Task: estimate the ML-r²SCAN result for Y7Al8Pt14 [P63].
Answer: predicted band gap 0.0 eV

Task: estimate the ML-r²SCAN result for tetragonal WPt5Ba4 [P4/mmm].
Answer: predicted band gap 0.0 eV

Task: estimate the ML-r2SCAN+rVV10 result for rhombohedral NaTlGa2Br8 [R-3].
Answer: predicted band gap 4.1 eV

Task: estimate the ML-r²SCAN result for tetragonal Cu6AuZn2 [P4/nmm].
Answer: predicted band gap 0.0 eV

Q: What does ML-r²SCAN give for rhombohedral Ga24Ni9Pt6Rh16W2 [R3m]?
A: The predicted band gap is 0.0 eV.

Task: estimate the ML-r2SCAN+U result for MgTi5Te10 [P21/m].
Answer: predicted band gap 0.0 eV

Q: What does ML-r²SCAN give for orthorhombic La6Zr3NiAg2 [Cmcm]?
A: The predicted band gap is 0.0 eV.

Q: What does ML-r2SCAN+rVV10 give for MoV3AlAs4 [Fmmm]?
A: The predicted band gap is 0.0 eV.

Task: estimate the ML-r²SCAN result for monoclinic V2Mo4Al3C3 [C2/c].
Answer: predicted band gap 0.0 eV

Task: estimate the ML-r2SCANh result for orthorhombic ScWN3 [Pna21].
Answer: predicted band gap 2.3 eV

Task: estimate the ML-r2SCAN+rVV10 result for trigonal KIr3B2 [P-3c1].
Answer: predicted band gap 0.0 eV

Q: What does ML-r²SCAN give for monoclinic Rb2B12F12·2H2O [P21/c]?
A: The predicted band gap is 3.8 eV.

Q: What does ML-r2SCAN+rVV10 give for monoclinic Cs4Re6S13 [C2/c]?
A: The predicted band gap is 1.6 eV.

Task: estimate the ML-r²SCAN result for monoclinic NiPtAu4 [Pm].
Answer: predicted band gap 0.0 eV

Q: What does ML-r²SCAN give for monoclinic Ti3Al7 [C2/m]?
A: The predicted band gap is 0.0 eV.

Task: estimate the ML-r²SCAN result for La2CuAg [Pmn21].
Answer: predicted band gap 0.0 eV

Q: What does ML-SCAN give for rhombohedral V4Zn4Sn19 [R3c]?
A: The predicted band gap is 0.0 eV.

Task: estimate the ML-TASK result for rhombohedral LiSbTe2 [R-3m].
Answer: predicted band gap 1.3 eV

Task: estimate the ML-r2SCAN+rVV10 result for Tm2Ga4Co3Ge7 [P21/m] (remark: 4f levels left out).
Answer: predicted band gap 0.0 eV

Task: estimate the ML-r²SCAN result for hexagonal Sr3PtAl3As2 [P-62m].
Answer: predicted band gap 0.0 eV

Q: What does ML-r2SCAN+rVV10 give for triclinic Rb2Si2Hg4Te2Se2S [P-1]?
A: The predicted band gap is 1.2 eV.

Q: What does ML-r2SCAN+rVV10 give for Cs3Au3As2 [R-3m]?
A: The predicted band gap is 1.5 eV.

Task: estimate the ML-r²SCAN result for monoclinic Cr2TiTe4 [Cm].
Answer: predicted band gap 0.0 eV

Q: What does ML-r²SCAN give for triclinic LaGd4Mn3N8 [P1]?
A: The predicted band gap is 0.0 eV.